About these data: all values are estimated by a machine-learned model of the named method and are neither calculated nor measured. Some random noise has been added.

The surrogate r²SCAN value of the work of separation (relaxed, with the impurity staying on whichever surface gives the lower energy) for the Ru(0001)-on-LiAlO$_{2}$(100) interface carrying 0.87 ML of S (remark: not checked against measurements) is 0.2 J m⁻².
For a layer of Sb(0001) on a substrate of Re-terminated ReB$_{2}$(0001) with 2.29 ML of C sandwiched between them (remark: not checked against measurements), the surrogate r²SCAN relaxed work of separation (cost per unit area of detaching the film, with the impurity on the more favourable face) is about 0.77 J m⁻².
The value we adopt for the surrogate r2SCAN+rVV10 relaxed interfacial work of separation of the TiN(001)/NiSi$_{2}$(110) boundary decorated with 13.5 H atoms per square nanometre (remark: this method has passed no lab check, and failed one on pairs that react) is 0.6 J m⁻².
Surrogate r²SCAN puts the work of separation after relaxation for Sr(001)/Ti-terminated TiB$_{2}$(0001) with Cl impurities at 1.1e15 cm⁻² between film and substrate (remark: not checked against measurements) at 0.57 J m⁻².
The relaxed work of adhesion that surrogate r2SCAN+rVV10 assigns to an overlayer of In(101) on NiSi$_{2}$(110) with 5.9 atoms/nm² of Cl at the buried interface (remark: this method has passed no lab check, and failed one on pairs that react) is 0.94 J m⁻².
Result for the interface between Ta(110) and bixbyite-structured In$_{2}$O$_{3}$(110) containing B at 1/3 monolayer coverage (remark: this method failed a lab check: a work of adhesion's change between two substrates), surrogate r2SCAN+rVV10 level, work of separation after relaxation: 3.0 J m⁻².
Modelling the interface between W(110) and Mo-terminated Mo$_{2}$B(001) containing 13.1 P atoms per square nanometre (remark: this method has passed no lab check, and failed one on pairs that react) with surrogate r2SCAN+rVV10, one finds that the relaxed work of separation (impurity left on the energetically preferred surface) is about 3.46 J m⁻².
When an overlayer of Cu$_{3}$Au(111) on rutile-structured TiO$_{2}$(110) with Cl impurities at 2.1e14 cm⁻² at the buried interface (remark: not checked against measurements) is treated with surrogate r²SCAN, the relaxed work of separation (cost per unit area of detaching the film, with the impurity on the more favourable face) is about 0.4 J m⁻².
Note that the surrogate r2SCAN+rVV10 relaxed separation work for the interface between Cu(111) and WO$_{3}$(010) containing 8.1 Mg atoms per square nanometre (remark: this method failed a lab check: a work of adhesion's change between two substrates) is about 1.91 J m⁻².
For the relaxed work of adhesion of the Cr(110)-on-Ta$_{2}$C(01-11) interface carrying an amount of O equivalent to 0.57 ML (remark: not checked against measurements), surrogate r²SCAN yields 2.3 J m⁻².
Going by surrogate r2SCAN+rVV10, the work of adhesion (energy per area to part the interface into relaxed surfaces, leaving the impurity where the energy is lower) for V(110) on LaAlO$_{3}$(11-20) with 0.92 ML of H between them (remark: this method failed a lab check: a work of adhesion's change between two substrates) should be about 1.5 J m⁻².
The surrogate r²SCAN number for the interfacial work of separation (both surfaces relaxed, impurity retained by the one that binds it more strongly) of the interface between Os(0001) and Pt-terminated PtCoO$_{2}$(0001) containing P impurities at 4.2e14 cm⁻² (remark: not checked against measurements) is 3.72 J m⁻².
